Estimates, from a fitted model

Columns: ML-estimated band gap [eV]; ML-estimated thermal conductivity κ [W/(m K)]
K6BaV2Se9 = 1.6, 0.69
Sr2MgBa2(BiO4)2 = 2.9, 1.04
Bi2Se0.3S2.7 = 1.0, 0.73
SiPdS2O8 = 2.9, 5.1
Sn0.15Te0.56Pb0.44Se0.85 = 0.70, 0.474
Ca2Cd0.92Fe0.08TeO6 = 3.4, 2.60
BaCr2Se4 = 1.1, 1.47
SrMgAsF (P4/nmm, tetragonal) = 2.0, 3.14
Sr3GeSb1.8Bi0.2Se8 = 1.1, 0.427
Ba0.6CdNi0.4Se2 = 1.3, 0.72
SrTi3Nd2O10 = 3.3, 1.52
Bi0.5La0.5TaO4 (P-1, triclinic) = 3.4, 1.39
Sb1.8Cu0.2S3 = 1.3, 1.14
Fe2Al(PO4)3 = 3.1, 4.56
Y3AlSe6 = 2.3, 1.19
Cs2ZnGeSe4 = 2.5, 0.72
TlH4NCl1.2Br2.8 = 3.2, 0.460
Cs3Bi1.12Sb0.88Br9 = 2.4, 0.242
Sm(KO)3 = 3.9, 1.79
Sc4Se3O4 = 1.4, 4.39
ScMoCa2O6 = 1.1, 3.26
NaBi0.96Tb0.04Se2 = 0.66, 0.66
RbH2(ClO3)3 = 7.9, 1.15
KNa2B6BrO10 = 6.0, 2.23